Machine-learning estimates, not calculations

| Formula | Theory | Remark | W_sep [J/m^2] |
|---|---|---|---|
| Pnma Co₂Si (100) on an I4/m Ti₅Se₄ (110) substrate | ML-predicted r2SCAN+rVV10 | - | 3 |
| P4/mcc NbTe₄ (110) on a Pm3̄m VIr₃ (100) substrate | ML-predicted r2SCAN+rVV10 | - | 2.6 |
| Fm-3m Co2FeSi(111) on Immm Na2PtO2(001) | ML-predicted r2SCAN+rVV10 | this method failed a lab check: work of separation | 1.2 |
| Im3̄m Ir₃Ge₇ (100) on a Fdd2 Y₃Ge₅ (001) substrate | ML-predicted r2SCAN+rVV10 | - | 2 |
| Im3̄m Li (110) on a Pnma BaI₂ (001) substrate | ML-predicted r2SCAN+rVV10 | this method failed a lab check: work of separation | 0.5 |
| Fm-3m HgPo(100) on Pmmn Cu3Ge(001) | ML-predicted r2SCAN+rVV10 | - | 1.3 |
| Cmcm Pd3S(110) on Fm-3m BaSe(100) | ML-predicted r2SCAN+rVV10 | this method failed a lab check: work of separation | 1.3 |
| P3̄m1 Tm₂O₂S (011̄1) on a C2/m Ga₄GeO₈ (001) substrate | ML-predicted r2SCAN+rVV10 | - | 1.2 |